cubic LaPd0.98Co0.02Sb (F-43m, #216)? ML-estimated longitudinal velocity is 4.11 km/s.
The ML-estimated characteristic Debye temperature of LaAl2Pt5 is on the order of 275 K.
Does anyone have the ML-estimated Debye characteristic temperature of SiInP3 handy?
It's 300 kelvins.
SiS1.98Se0.02 | ML-estimated direct bandgap | 5.17 electronvolts
Actually the ML-estimated elastic constant C44 of NbB0.0197O1.9503 is 110 GPa.
Here we consider AlNi3C, which has an ML-estimated resistivity ρ of 68 μΩ cm.
Rb7NbP4 -> ML-estimated total thermal conductivity: 0.58 W m⁻¹ K⁻¹
For comparison, Zn0.8Fe0.2S has an ML-estimated band gap of 2.23 electronvolts.
In what follows, the ML-estimated heat of formation of TaZn2 is taken as -0.18 eV atom⁻¹.
Slide 4: InP2 at a glance
ML-estimated polycrystalline shear modulus: 38 GPa
Right, the ML-estimated band gap of Li2SrSn0.2Si0.8S4 is 3.99 eV.
Per our discussion, H5ReCl2N7O2 has an ML-estimated average volume per atom of 12.52 Å³.